Machine-learning estimates, not calculations

| compound | functional | remark | result |
|---|---|---|---|
| CuAu(101)/IrO2(110) (rutile structure) stack | ML-r2SCAN+rVV10 | this method has passed no lab check, and failed one on pairs that react | separation work 1.9 J/m² |
| Fd-3m LaNi2(111) on Pm-3m AuZn(111) | ML-r2SCAN+rVV10 | - | ideal work of separation (W_sep) 2.5 J/m² |
| Pt(001)/NiGe(210) (MnP structure) stack | ML-r2SCAN+rVV10 | this method has passed no lab check, and failed one on pairs that react | separation work 3.6 J/m² |
| tetragonal Sn(101) grown on rhombohedral Sr2NI(0001) | ML-r2SCAN+rVV10 | this method failed a lab check: work of separation | ideal work of separation (W_sep) 0.2 J/m² |
| Aem2 Ta3S2(010) on Fm-3m Xe(111) | ML-r2SCAN+rVV10 | this method failed a lab check: work of separation | ideal work of separation (W_sep) 0.2 J/m² |
| D019 Ti3Al(0001) grown on D03-ordered Fe3Al(100) | ML-r2SCAN+rVV10 | - | ideal work of separation (W_sep) 3.9 J/m² |
| L12 ScRh3(111) grown on hexagonal Pd2Ge(11-21) | ML-r2SCAN+rVV10 | - | ideal work of separation (W_sep) 3.6 J/m² |
| H-phase Ti2AlN(0001) grown on hexagonal MoTe2(0001) | ML-r2SCAN+rVV10 | this method failed a lab check: work of separation | ideal work of separation (W_sep) 1.9 J/m² |
| rhombohedral Ni3C(10-14) grown on MAX-phase Ti2GaN(0001) | ML-r2SCAN+rVV10 | - | ideal work of separation (W_sep) 5.4 J/m² |
| cubic Fe4N(111) grown on orthorhombic Si2N2O(100) | ML-r2SCAN+rVV10 | this method failed a lab check: work of separation | ideal work of separation (W_sep) 3.1 J/m² |
| P21/m TaSe3(10-1) on Pm-3m ZrRu(100) | ML-r2SCAN+rVV10 | - | ideal work of separation (W_sep) 2.7 J/m² |
| P42/mnm Ti2N(111) on P4/mbm Nb3Si2(110) | ML-r2SCAN+rVV10 | - | ideal work of separation (W_sep) 4.1 J/m² |